Estimates from a network trained on simulations for known or invented materials (not simulated directly).

## YGeS3 (P2_1/c, monoclinic)
ML-r2SCAN+rVV10 results
electron band mass: 1.21 m₀